Estimates for ideal, clean interfaces

Crystal	Functional	Remark	W_sep [J/m²]
LaPb₃(110) on cubic C(110)	ML-estimated r2SCAN+rVV10	this method failed a lab check: work of separation	2.48
NiS(11-20) on Ti₃AlC₂(0001)	ML-estimated r2SCAN+rVV10	-	4.08
CaAg(010) on RbN₃(100)	ML-estimated r2SCAN+rVV10	this method failed a lab check: work of separation	0.75
CoAl(110)/rock salt-type MgO(110)	ML-estimated r2SCAN+rVV10	this method failed a lab check: a work of adhesion's change between two substrates	2.08
Ag₂GeS₃(100) on InN(10-10)	ML-estimated r2SCAN+rVV10	-	0.76
CuZn(110) on Sn-ended SrSnO3(010) (orthorhombic perovskite structure)	ML-estimated r2SCAN+rVV10	this method failed a lab check: a work of adhesion's change between two substrates	1.56
NdTe(100) on LaSF(101)	ML-estimated r2SCAN+rVV10	this method failed a lab check: work of separation	0.77
Ag(100) on AlSb(110)	ML-estimated r2SCAN+rVV10	this method failed a lab check: work of separation	1.22
PtCoO₂(0001) on CrB₄(001)	ML-estimated r2SCAN+rVV10	-	6.06
HfN(100) on YInO₃(10-10)	ML-estimated r2SCAN+rVV10	this method failed a lab check: work of separation	2.88
YH₂(111) on CoSi₂(111)	ML-estimated r2SCAN+rVV10	-	2.75
Mo(110)/zabuyelite-type Li₂CO₃(001)	ML-estimated r2SCAN+rVV10	this method failed a lab check: a work of adhesion's change between two substrates	0.51